A fitted model's guesses for possibly hypothetical materials (not first-principles results).

With ML-HSE, we obtain for ZnYInSe3 [P-1, No. 2] a predicted E_gap of 1.95 eV.
Calculations on Ge2TiO6 [C2/m] with ML-HSE yield a predicted E_gap of 4.19 eV.